# Properties predicted by machine learning for materials that may not exist

ML-HSE06 predicts that a substitutional nitrogen impurity at the oxygen site (N_O) in La3PaO7 in #63 (remark: further charges may be stable) has a transition level above valence band (0/-1) of 1.68 eV. ML-r2SCAN with HSE06 band edges predicts that a substitutional manganese impurity at the scandium site (Mn_Sc) in CuScS2 in #156 (remark: further charges may be stable) has a transition level above valence band (0/-1) of 0.41 eV. ML-HSE06 gives a substitutional niobium impurity at the hafnium site (Nb_Hf) in Hf2TeS6 in #12 (remark: further charges may be stable) a transition level above valence band (0/-1) of 1.42 eV. ML-r2SCAN+rVV10 with HSE06 band edges predicts that Cs vacancy in Cs2TeCl6 in P21/c (remark: further charges may be stable) has a transition level above valence band (0/-1) of 1.05 eV. ML-HSE06 predicts that a substitutional calcium impurity at the hydrogen site (Ca_H) in BaH(OH) in #62 (remark: further charges may be stable) has a transition level above valence band (0/-1) of 3.98 eV. ML-r2SCAN with HSE06 band edges gives a substitutional nitrogen impurity at the sulfur site (N_S) in BaSrSc2Cu2S6 in #63 (remark: further charges may be stable) a transition level above valence band (0/-1) of 0.10 eV. ML-HSE06 predicts that a substitutional oxygen impurity at the phosphorus site (O_P) in beryllium diphosphide in #15 (remark: further charges may be stable) has a transition level above valence band (0/-1) of 1.03 eV. ML-HSE06 predicts that a substitutional indium impurity at the tin site (In_Sn) in SnSb2Te4 in #160 (remark: further charges may be stable) has a transition level above valence band (0/-1) of 0.02 eV. ML-r2SCAN with HSE06 band edges predicts that an aluminum antisite on the boron site (Al_B) in BaAlO(BO3) in #37 (remark: further charges may be stable) has a transition level above valence band (0/-1) of 6.15 eV. ML-HSE06 gives a substitutional nitrogen impurity at the selenium site (N_Se) in La3CuSnSe7 in #173 (remark: further charges may be stable) a transition level above valence band (0/-1) of 0.44 eV. ML-r2SCAN with HSE06 band edges gives a substitutional nitrogen impurity at the oxygen site (N_O) in AgSnTeO6 in #15 (remark: further charges may be stable) a transition level above valence band (0/-1) of 1.75 eV. ML-r2SCAN with HSE06 band edges predicts that a substitutional magnesium impurity at the gallium site (Mg_Ga) in ordered Ga0.5Al0.5P in #122 (remark: further charges may be stable) has a transition level above valence band (0/-1) of 0.06 eV. ML-r2SCAN with HSE06 band edges predicts that O vacancy in Sr2Nb2O7 in Cmcm (remark: further charges may be stable) has a transition level above valence band (0/-1) of 3.85 eV. ML-HSE06 predicts that a substitutional fluorine impurity at the tellurium site (F_Te) in silver gallium telluride in #122 (remark: further charges may be stable) has a transition level above valence band (0/-1) of 0.69 eV. ML-HSE06 predicts that a tantalum vacancy (V_Ta) in Sr3TaF11 in #14 (remark: further charges may be stable) has a transition level above valence band (0/-1) of 2.76 eV. ML-r2SCAN with HSE06 band edges gives a substitutional iron impurity at the calcium site (Fe_Ca) in CaY2HfSe6 in #43 (remark: further charges may be stable) a transition level above valence band (0/-1) of 1.77 eV. ML-r2SCAN with HSE06 band edges predicts that a nitrogen antisite on the indium site (N_In) in La9ScIn7N17 in #7 (remark: further charges may be stable) has a transition level above valence band (0/-1) of 1.68 eV. ML-r2SCAN with HSE06 band edges gives a substitutional indium impurity at the silicon site (In_Si) in ordered Ge0.5Si0.5 in #216 (remark: further charges may be stable) a transition level above valence band (0/-1) of 0.05 eV. ML-HSE06 predicts that a zinc antisite on the rhodium site (Zn_Rh) in AgZn2RhO4 in #121 (remark: further charges may be stable) has a transition level above valence band (0/-1) of 0.46 eV. ML-r2SCAN+rVV10 with HSE06 band edges predicts that a selenium antisite on the cadmium site (Se_Cd) in Cd3SeS2 in #43 (remark: further charges may be stable) has a transition level above valence band (0/-1) of 1.77 eV. ML-DD-RSH-CAM gives a substitutional phosphorus impurity at the sulfur site (P_S) in Cu2Ga2TeS3 in #5 (remark: further charges may be stable) a transition level above valence band (0/-1) of 0.64 eV. ML-r2SCAN+rVV10 with HSE06 band edges gives a substitutional lead impurity at the bismuth site (Pb_Bi) in Ba2MgBiSb in #36 (remark: further charges may be stable) a transition level above valence band (0/-1) of 0.32 eV. ML-HSE06 gives a substitutional lithium impurity at the zinc site (Li_Zn) in AgZn2AlTe4 in #121 (remark: further charges may be stable) a transition level above valence band (0/-1) of 0.04 eV. ML-r2SCAN with HSE06 band edges gives an oxygen vacancy (Vac_O) in Li2FeVO4 in #119 (remark: further charges may be stable) a transition level above valence band (0/-1) of 1.84 eV. ML-HSE06 gives an antimony interstitial (Sb_i) in Ba2TaSb3 in #15 (remark: further charges may be stable) a transition level above valence band (0/-1) of 0.46 eV. ML-r2SCAN with HSE06 band edges gives Li on Zn's site in Fe2ZnGeSe4 in I-42m (remark: further charges may be stable) a transition level above valence band (0/-1) of 0.19 eV. ML-PBE0 gives a substitutional tin impurity at the silicon site (Sn_Si) in silica in #136 (remark: further charges may be stable) a transition level above valence band (0/-1) of 6.69 eV. ML-HSE06 predicts that a zinc vacancy (V_Zn) in CuZn2GaSe4 in #121 (remark: further charges may be stable) has a transition level above valence band (0/-1) of 0.20 eV. ML-r2SCAN with HSE06 band edges gives a substitutional carbon impurity at the nitrogen site (C_N) in BaSi6N8 in #44 (remark: further charges may be stable) a transition level above valence band (0/-1) of 1.68 eV. ML-HSE06 predicts that a phosphorus interstitial (P_i) in Al4Ga8As3P9 in #215 (remark: further charges may be stable) has a transition level above valence band (0/-1) of 1.18 eV. ML-r2SCAN with HSE06 band edges gives a substitutional fluorine impurity at the oxygen site (F_O) in CaMg7O8 in #225 (remark: further charges may be stable) a transition level above valence band (0/-1) of 6.23 eV. ML-HSE06 gives a substitutional cobalt impurity at the selenium site (Co_Se) in Na2MnSe2 in #205 (remark: further charges may be stable) a transition level above valence band (0/-1) of 2.12 eV.